Machine-learning estimates, not calculations

Crystal	System	Method	Eb (positive if bound) for (In_Al–Mn_i)^2+ formed from In_Al^0 + Mn_i^2+ [eV]
theta-Al2O3	manganese–indium complex (Mn_i–In_Al)	ML-predicted HSE06	0.02